Output of a DFT surrogate for real and hypothetical materials (not first-principles results):

TaCo3Ni12 (space group P4/mmm)
functional: ML-r2SCAN meta-GGA
plasma frequency: 3.30 eV

Mn2FeSnRuRh (space group I-4m2)
functional: ML-r2SCAN, from the Fermi surface
average plasma frequency ωp: 2.77 eV

Cr66Si12N8H14 glass (at.%, 2.643 g/cc)
functional: ML-r2SCAN+rVV10
remark: a learned potential made the glass
tensile modulus: 207 GPa

HfO2 (space group P42/nmc), interstitial Hf
functional: ML-r2SCAN with HSE06 band edges
remark: further charges may be stable
(+1/0) defect level above the top of the valence band: 4.77 eV

Mg6ZnIn5 (space group Immm)
functional: ML-r2SCAN meta-GGA
estimated energy band gap: 0.00 eV

Cs6Rb9Li10Hg5Cl45 (space group R-3m)
functional: ML-HSE06 hybrid DFT
estimated energy band gap: 0.32 eV

Er28Os7RhI3Br28 (space group C2/c)
functional: ML-r2SCAN meta-GGA
bulk modulus B: 27.8 GPa

Si0.64Y0.36O0.968N0.568 glass
functional: ML-r2SCAN+rVV10
remark: a learned potential made the glass
formation energy: -2.56 eV/atom